| Compound | Space group | Case | Theory | Remark | Ionization potential [eV] |
|---|---|---|---|---|---|
| GeO(MoO4) | P4/n | (001) surface, from the bulk band edges | ML-r²SCAN+U+rVV10 | - | 8.90 |
| InS | Pnnm | (010) surface, from the bulk band edges | ML-HSE06 hybrid DFT | - | 6.87 |
| Bi2SnO4 | Pnma | (001) surface, from the bulk band edges | ML-HSE06 hybrid DFT | - | 5.06 |
| LiPO3NH3 | R3 | (0001) surface, from the bulk band edges | ML-HSE06 hybrid DFT | - | 7.00 |
| Fr2Si3(110) surface | Fmmm | from the bulk band edges | ML-HSE06 hybrid DFT | - | 2.63 |
| Be2SeS | Pna21 | (120) surface, from the bulk band edges | ML-r2SCAN meta-GGA | - | 6.38 |
| CaY2O4(001) surface | Pnma | from the bulk band edges | ML-r2SCAN meta-GGA | - | 6.06 |
| FrYF4 | Pbam | (201) surface, from the bulk band edges | ML-HSE06 hybrid DFT | - | 9.02 |
| Zr2O2F3(100) surface | C2/c | from the bulk band edges | ML-HSE06 hybrid DFT | - | 4.69 |
| scheelite-type RbReO4(110) surface | - | from the bulk band edges | ML-r2SCAN meta-GGA | - | 8.01 |
| MgIn2SeS3(001) surface | P2/m | from the bulk band edges | ML-r²SCAN+rVV10 | - | 6.54 |
| HgCrO4(021) surface | Pnma | from the bulk band edges | ML-r2SCAN meta-GGA | - | 7.71 |
| GdAlO3(110) surface | Pnma | from the bulk band edges | ML-r2SCAN meta-GGA | - | 6.78 |
| Sr3PbI8(101) surface | P-1 | from the bulk band edges | ML-r²SCAN+rVV10 | - | 6.55 |
| Be2NbN3(13-3) surface | Cc | from the bulk band edges | ML-HSE06 hybrid DFT | - | 6.09 |
| Sr2InNbO6(001) surface | Pm | from the bulk band edges | ML-HSE06 hybrid DFT | - | 5.87 |
| Ti2SiO6 | C2/c | (110) surface, from the bulk band edges | ML-HSE06 hybrid DFT | - | 8.74 |
| TbIn3F6(10-11) surface | R3 | from the bulk band edges | ML-r2SCAN meta-GGA | 4f levels left out | 5.30 |
| Li2GeS3(10-10) surface | P61 | from the bulk band edges | ML-r2SCAN meta-GGA | - | 6.10 |
| RbNi4(PO4)3(101) surface | Pnnm | from the bulk band edges | ML-r²SCAN+U | - | 6.41 |
| Cu2BeO3(011) surface | Pmmn | from the bulk band edges | ML-HSE06 hybrid DFT | - | 6.48 |
| AgSbF4 | P213 | (100) surface, from the bulk band edges | ML-r2SCAN meta-GGA | - | 6.83 |
| Pb2Hf4O9F2(110) surface | C2/m | from the bulk band edges | ML-HSE06 hybrid DFT | - | 6.68 |
| Ba3Y4O9(0001) surface | R32 | from the bulk band edges | ML-HSE06 hybrid DFT | - | 2.64 |
| Ag(NH3)I(100) surface | P21/m | from the bulk band edges | ML-HSE06 hybrid DFT | - | 5.98 |
| HfSnO4(110) surface | I41/a | from the bulk band edges | ML-r2SCAN meta-GGA | - | 7.44 |
| La2CrBiO6(10-1) surface | P21/c | from the bulk band edges | ML-HSE06 hybrid DFT | - | 4.88 |
| Sr2Bi2O2Te3 | C2/m | (001) surface, from the bulk band edges | ML-r2SCAN meta-GGA | - | 4.92 |
| MgB4O7(100) surface | Pmn21 | from the bulk band edges | ML-HSE06 hybrid DFT | - | 8.25 |
| B4C(0001) surface | R-3m | from the bulk band edges | ML-r2SCAN meta-GGA | - | 5.95 |
| Sr3ZnSi2(102) surface | P21/c | from the bulk band edges | ML-r2SCAN meta-GGA | - | 2.97 |
| Li3V5O10(011) surface | P-1 | from the bulk band edges | ML-r²SCAN+U | - | 4.04 |